Learned estimates of DFT results for possibly hypothetical materials (not first-principles results).

| formula | space group | theory | νd |
|---|---|---|---|
| Sr3SbCoO6 | C2/c, No. 15 | ML-r2SCAN+U shifted to the HSE06 gap | 27.3 |
| Sr2ScAlO5 | Ima2, No. 46 | ML-r2SCAN shifted to the HSE06 gap | 44.7 |
| Rb2CuCl5 | I4mm, No. 107 | ML-r2SCAN+rVV10 shifted to the HSE06 gap | 10.3 |
| MnV(PO4)2 | P21/m, No. 11 | ML-r2SCAN+U shifted to the HSE06 gap | 8.0 |
| La7InAl7SbO24 | P1 | ML-r2SCAN with independent particles and HSE06's gap | 28.7 |
| Ho2Si2O7 | C2/m, No. 12 | ML-r2SCAN shifted to the HSE06 gap | 65 |
| Ba2Te3O8 | C2/c, No. 15 | ML-r2SCAN+rVV10 shifted to the HSE06 gap | 29.7 |
| Sr2TlSb2S2I7 | P21/m, No. 11 | ML-r2SCAN+rVV10 shifted to the HSE06 gap | 6.4 |
| LiNiAcF6 | P312, No. 149 | ML-r2SCAN+U+rVV10 shifted to the HSE06 gap | 82 |
| N10H10Cl2 | P21, No. 4 | ML-r2SCAN+rVV10 shifted to the HSE06 gap | 32.1 |
| K5RbSiPt2O11 | P2, No. 3 | ML-r2SCAN shifted to the HSE06 gap | 8.4 |
| MgAu2F8 | P4/mcc, No. 124 | ML-r2SCAN shifted to the HSE06 gap | 38.0 |